Estimates for ideal, clean interfaces

Formula, Functional, Work of separation [J/m²]
orthorhombic AuSn4(001) grown on tetragonal Ta3B2(110), ML-r2SCAN+rVV10, 2.98